Values estimated by a neural network for real and hypothetical materials (not first-principles results).

ML-r²SCAN+rVV10 run on Sr2PdO3 (001)/Ba3In2O6 (001) (remark: this method failed a lab check) finished: ideal work of separation = 1.02 J m⁻²
ML-r²SCAN+rVV10 run on Te2SO7 (010)/GaSb (100) (remark: this method failed a lab check) finished: ideal work of separation = 0.17 J m⁻²
ML-r²SCAN+rVV10 run on Fm-3m Co2FeSi(110) on P42/mnm Bi2MgO6(101) (remark: this method failed a lab check) finished: ideal work of separation = 3.97 J m⁻²
ML-r²SCAN+rVV10 run on CoSi2 (111)/BaAl2O4 (0001) (remark: this method failed a lab check) finished: ideal work of separation = 1.55 J m⁻²
ML-r²SCAN+rVV10 run on I4/mmm TiH2(101) on P-3m1 CaMg2As2(0001) (remark: this method failed a lab check) finished: ideal work of separation = 0.85 J m⁻²
ML-r²SCAN+rVV10 run on Ru2Si (010)/LiBr (100) (remark: this method failed a lab check) finished: ideal work of separation = 0.54 J m⁻²
ML-r²SCAN+rVV10 run on AlInN2 (010) [wurtzite (10-10)]/Y2Ti2O7 (100) (remark: this method failed a lab check) finished: ideal work of separation = 1.47 J m⁻²
ML-r²SCAN+rVV10 run on Cu2ZnSnS4 (100)/ScF3 (100) (remark: this method failed a lab check) finished: ideal work of separation = 0.47 J m⁻²
ML-r²SCAN+rVV10 run on Al (100)/Cu2O (110), lattice match 2 (remark: this method failed a lab check) finished: ideal work of separation = 2.47 J m⁻²
ML-r²SCAN+rVV10 run on MgNb2O6 (100)/AlInN2 (100) [wurtzite (11-20)] (remark: this method failed a lab check) finished: ideal work of separation = 1.82 J m⁻²
ML-r²SCAN+rVV10 run on HfH2 (112)/KMgH3 (110) (remark: this method failed a lab check) finished: ideal work of separation = 1.37 J m⁻²
ML-r²SCAN+rVV10 run on TiSi (110)/SrNb2O6 (101) (remark: this method failed a lab check) finished: ideal work of separation = 1.39 J m⁻²
ML-r²SCAN+rVV10 run on P63/mmc InGaO3(0001) on P-6m2 TaN(10-11) (remark: this method failed a lab check) finished: ideal work of separation = 4.01 J m⁻²
ML-r²SCAN+rVV10 run on hexagonal C (0001)/BaAu2O4 (112) (remark: this method failed a lab check) finished: ideal work of separation = 0.45 J m⁻²
ML-r²SCAN+rVV10 run on La2O2Te (103)/MoSe2 (0001), lattice match 2 (remark: this method failed a lab check) finished: ideal work of separation = 0.42 J m⁻²
ML-r²SCAN+rVV10 run on BaO (100)/Lu2WO6 (100) (remark: this method failed a lab check) finished: ideal work of separation = 1.31 J m⁻²